Estimated by a model fitted to DFT

diamond cubic elemental silicon, C in an interstitial position adjacent to Li in an interstitial position / surrogate HSE06 / pairing energy (Cᵢ′ + Liᵢ• -> (Cᵢ–Liᵢ)×, > 0 is attractive) 1.21 eV
diamond-cubic germanium in Fd-3m, O on a lattice site adjacent to O in an interstitial position / ML-estimated HSE06 / pairing energy (EF at midgap, > 0 is attractive) 1.2 eV
monoclinic hafnium dioxide in P2₁/c, K atom occupying a Hf lattice site adjacent to an O interstitial / ML-estimated HSE06 / pairing energy (EF at midgap, > 0 is attractive) 0.23 eV
4H-carborundum, Ag atom occupying a C lattice site adjacent to a Ba atom occupying a Si lattice site / surrogate HSE06 / pairing energy (Ag_C× + Ba_Si′ -> (Ag_C–Ba_Si)′, > 0 is attractive) 2.58 eV
zinc-blende gallium monoarsenide in F-43m, Hf atom occupying a Ga lattice site adjacent to a N atom occupying an As lattice site / ML-estimated HSE06 / pairing energy (Hf_Ga• + N_As× -> (Hf_Ga–N_As)•, > 0 is attractive) 0.26 eV
beta-gallia, Be in an interstitial position adjacent to H in an interstitial position / ML-HSE06 / pairing energy (Fermi level at the host's own trapped hole's level, > 0 is attractive) -0.6 eV
sphalerite (zinc(II) sulfide), Al atom occupying a Zn lattice site adjacent to a Na atom occupying a Zn lattice site / ML-predicted HSE06 / pairing energy (EF at midgap, > 0 is attractive) 0.52 eV
hafnium zirconate in Pc, C in an interstitial position adjacent to Li in an interstitial position, an ordered alloy / surrogate HSE06 / pairing energy (neutral defects, > 0 is attractive) 2.1 eV
wurtzite aluminium nitride, vacancy on the N sublattice adjacent to Co in an interstitial position / ML-estimated HSE06 / pairing energy (V_N× + Coᵢ× -> (V_N–Coᵢ)×, > 0 is attractive) 2.62 eV
cubic boron monoarsenide, Cd atom occupying a B lattice site adjacent to a F atom occupying an As lattice site / ML-HSE06 / pairing energy (EF at midgap, > 0 is attractive) 2.3 eV
wurtzite gallium mononitride in P6₃mc, Li atom occupying a Ga lattice site adjacent to a Ga interstitial / surrogate HSE06 / pairing energy (neutral defects, > 0 is attractive) 7.82 eV
2H-tungsten(IV) selenide, B atom occupying a W lattice site adjacent to a Cl atom occupying a Se lattice site / ML-HSE06 / pairing energy (B_W′ + Cl_Se• -> (B_W–Cl_Se)×, > 0 is attractive) 0.93 eV
α-quartz silicon(IV) oxide in P3₂21, Te atom occupying an O lattice site adjacent to K in an interstitial position / ML-HSE06 / pairing energy (Te_O× + Kᵢ• -> (Te_O–Kᵢ)•, > 0 is attractive) 0.36 eV
C in Fd-3m, interstitial Co next to interstitial Mn / surrogate HSE06 / pairing energy (EF at the VBM, > 0 is attractive) -1.32 eV
bixbyite indium sesquioxide, Br atom occupying an O lattice site adjacent to a W atom occupying an In lattice site / ML-estimated HSE06 / pairing energy (Br_O• + W_In••• -> (Br_O–W_In)••••, > 0 is attractive) -1.22 eV
beta-trisilicon tetranitride, Ta atom occupying a Si lattice site adjacent to Fe in an interstitial position / ML-HSE06 / pairing energy (Ta_Si× + Feᵢ× -> (Ta_Si–Feᵢ)×, > 0 is attractive) 1.06 eV